Q: What does ML-r2SCAN+rVV10 give for Ag3CsK2P2 (space group R-3m)?
A: The κL (avg., isotopically pure, 300 K, r2SCAN-BTE) is 1.15 W/m-K.

Task: estimate the ML-DFT (r2SCAN) result for potassium gadolinium double molybdate (KGdMo2O8) (space group Pbcn).
Answer: κL (avg., isotopically pure, 300 K, r2SCAN-BTE) 1.18 W/m-K

Task: estimate the ML-r2SCAN+rVV10 result for K2Te5 (space group C2/m) (at 300 K).
Answer: lattice thermal conductivity without isotope scattering 0.78 W/m-K

Q: What does ML-r2SCAN+U give for Ca3NiO4 (space group Pm-3m) (absolute temperature 300 K)?
A: The lattice thermal conductivity without isotope scattering is 15.1 W/m-K.

Q: What does ML-r2SCAN+U give for Ce10In3La3Mn2O28 (space group P321) (absolute temperature 300 K)?
A: The lattice thermal conductivity without isotope scattering is 2.13 W/m-K.

Task: estimate the ML-DFT (r2SCAN) result for Ag2S3Si (space group Cc) (absolute temperature 300 K).
Answer: lattice thermal conductivity without isotope scattering 0.40 W/m-K

Task: estimate the ML-DFT (r2SCAN) result for orthorhombic CuO2Sr (absolute temperature 300 K).
Answer: lattice thermal conductivity without isotope scattering 7.7 W/m-K

Q: What does ML-DFT (r2SCAN) give for ClCr3O28RbSb3V3 (space group Pmc21)?
A: The κL (avg., isotopically pure, 300 K, r2SCAN-BTE) is 0.97 W/m-K.

Task: estimate the ML-DFT (r2SCAN) result for AgCuF8PbRh (space group Cm) (absolute temperature 300 K).
Answer: lattice thermal conductivity without isotope scattering 0.86 W/m-K

Task: estimate the ML-DFT (r2SCAN) result for Ca2GaAlO5 (space group Ima2) (at 300 K).
Answer: lattice thermal conductivity without isotope scattering 5.0 W/m-K

Task: estimate the ML-r2SCAN+rVV10 result for GePaPdSe (space group I212121).
Answer: κL (avg., isotopically pure, 300 K, r2SCAN-BTE) 1.65 W/m-K

Task: estimate the ML-DFT (r2SCAN) result for RbScZr2O6 (space group P-31m).
Answer: κL (avg., isotopically pure, 300 K, r2SCAN-BTE) 4.7 W/m-K

Task: estimate the ML-r2SCAN+rVV10 result for AlAsCa2O6 (space group P21/c).
Answer: κL (avg., isotopically pure, 300 K, r2SCAN-BTE) 9.2 W/m-K

Task: estimate the ML-DFT (r2SCAN) result for Bi2Cl4Cs2O6SeTe (space group Pm) (temperature: 300).
Answer: κL (avg., isotopically pure, 300 K, r2SCAN-BTE) 0.45 W/m-K

Task: estimate the ML-DFT (r2SCAN) result for Li3O4W (space group P-1) (temperature: 300).
Answer: κL (avg., isotopically pure, 300 K, r2SCAN-BTE) 3.6 W/m-K

Task: estimate the ML-r2SCAN+rVV10 result for Br10MnY6 (space group P-1) (absolute temperature 300 K).
Answer: lattice thermal conductivity without isotope scattering 0.88 W/m-K